- a-Te0.57Ge0.22Ti0.21Ox: ML-r2SCAN+rVV10 (remark: a learned potential made the glass) elastic modulus 56 GPa
- amorphous As37Ge33Se30: ML-r2SCAN+rVV10 (remark: a learned potential made the glass) elastic modulus 32.2 GPa
- amorphous Ga-Se-As-Si (32 at.% Se, 23 at.% As and 10 at.% Si, balance Ga): ML-r2SCAN+rVV10 (remark: a learned potential made the glass) elastic modulus 49.7 GPa
- amorphous B86Sr14 oxide: ML-r2SCAN+rVV10 (remark: a learned potential made the glass) elastic modulus 46.2 GPa
- amorphous Ta85Hf15 oxide: ML-r2SCAN+rVV10 (remark: a learned potential made the glass) elastic modulus 98 GPa
- amorphous silicon aluminum zinc oxide (Al/(Si+Al+Zn) = 0.21, Zn/(Si+Al+Zn) = 0.2): ML-r2SCAN+rVV10 (remark: a learned potential made the glass) elastic modulus 74 GPa
- amorphous Si0.677N0.323:H (35 at.% H, 1.903 g/cc): ML-r2SCAN+rVV10 (remark: a learned potential made the glass) elastic modulus 63 GPa
- amorphous Si61N19C20 at 2.502 g/cm³: ML-r2SCAN+rVV10 (remark: a learned potential made the glass) elastic modulus 172 GPa
- amorphous In63Ga16Al13Sn8 oxide: ML-r2SCAN+rVV10 (remark: a learned potential made the glass) elastic modulus 114 GPa
- amorphous Zn33Fe28W27Ge12 oxide: ML-r2SCAN+rVV10 (remark: a learned potential made the glass) elastic modulus 61 GPa
- amorphous C-B-Zr (9 at.% B and 4 at.% Zr, balance C, 2.232 g/cc): ML-r2SCAN+rVV10 (remark: a learned potential made the glass) elastic modulus 261 GPa
- amorphous Nb-N-C-H (31 at.% N, 14 at.% C and 12 at.% H, balance Nb, 2.093 g/cc): ML-r2SCAN+rVV10 (remark: a learned potential made the glass) elastic modulus 171 GPa